Estimated by a model fitted to DFT

* zinc-blende GaP (space group F-43m), Ag on Ga's site next to P on Ga's site: ML-HSE06 hybrid DFT (remark: shallow levels aren't counted) charge-state transition level (0/-) referenced to the VBM 1.73 eV
* Co (space group P63/mmc), vanadium migration by the vacancy mechanism, hcp, on Co's site, paired with a vacancy of Co: ML-predicted r2SCAN meta-GGA migration barrier 0.77 eV
* cuprite (copper(I) oxide), nickel interstitial defect neighboring a nickel interstitial defect: ML-HSE06 hybrid DFT binding energy for Ni_i× + Ni_i• ⇌ (Ni_i-Ni_i)• (energy cost of separating the pair) 0.32 eV
* zinc-blende SiGe (space group F-43m), Hf on Si's site next to O on Ge's site, an ordered alloy: ML-predicted HSE06 hybrid DFT (remark: shallow levels aren't counted) charge-state transition level (0/-) referenced to the VBM 0.94 eV
* β-silicon nitride, silicon monovacancy neighboring silicon-site cadmium: ML-predicted HSE06 hybrid DFT (remark: shallow levels aren't counted) charge-state transition level (-/2-) referenced to the VBM 1.94 eV
* rutile SnO2 (space group P42/mnm), Si on Sn's site next to Sr on Sn's site: ML-predicted HSE06 hybrid DFT binding energy for Fermi energy at mid-gap (energy cost of separating the pair) 0.76 eV
* m-hafnia, beryllium interstitial defect neighboring an oxygen monovacancy: surrogate HSE06 hybrid DFT (remark: shallow levels aren't counted) charge-state transition level (0/-) referenced to the VBM 5.09 eV
* beta-Ga2O3 (space group C2/m), C on Ga's site next to Mo on Ga's site: ML-estimated HSE06 hybrid DFT binding energy for C_Ga• + Mo_Ga× ⇌ (C_Ga-Mo_Ga)• (energy cost of separating the pair) 0.35 eV
* InGaZnO4 (space group P2/m), La on Zn's site next to interstitial O, an ordered alloy: ML-HSE06 hybrid DFT binding energy for Fermi energy at the valence band edge (energy cost of separating the pair) -0.34 eV
* rocksalt magnesia, Cl_i migration, q=-1: ML-predicted r2SCAN meta-GGA migration barrier 1.46 eV
* zinc-blende InP (space group F-43m), Si on In's site next to Ta on In's site: surrogate HSE06 hybrid DFT binding energy for Fermi energy at the conduction band edge (energy cost of separating the pair) 0.04 eV
* 3C-silicon carbide, Co_i migration, q=0: ML-HSE06 hybrid DFT migration barrier 1.57 eV